Surrogate-model predictions

1. Au4GeSc3 in P4/mmm: ML-DFT (r2SCAN) interband ε2 (0.5 eV) 64
2. GaGeHSr in P3m1: ML-DFT (r2SCAN) universal anisotropy index 0.44